# Values estimated by a neural network for known or invented materials (not simulated directly)

ML-HSE predicts that the monoclinic Ba9SrBe3CoSbO20 (010) surface (P21/c) (from the bulk band edges) has an ionisation energy of 4.42 eV.

ML-r²SCAN predicts that the (301) surface of BiZn2VO6 (Pnma) (from the bulk band edges) has an ionisation energy of 6.89 eV.

ML-HSE gives the (11-20) face of hexagonal CdSe (cadmium selenide) (P63mc) (from the bulk band edges) an ionisation energy of 6.27 eV.

ML-HSE gives the monoclinic SrCaSc2O5 (10-1) surface (P21/c) (from the bulk band edges) an ionisation energy of 5.55 eV.

ML-HSE gives the orthorhombic Ti2ON2 (100) surface (Cmc21) (from the bulk band edges) an ionisation energy of 6.55 eV.

ML-HSE predicts that the orthorhombic BaLaAgS3 (011) surface (Cmcm) (from the bulk band edges) has an ionisation energy of 6.18 eV.

ML-r2SCAN+rVV10 predicts that the trigonal Cs2TiSeS2 (0001) surface (P3m1) (from the bulk band edges) has an ionisation energy of 3.31 eV.

ML-r²SCAN predicts that the orthorhombic K3LiAs2O7 (001) surface (C2221) (from the bulk band edges) has an ionisation energy of 6.02 eV.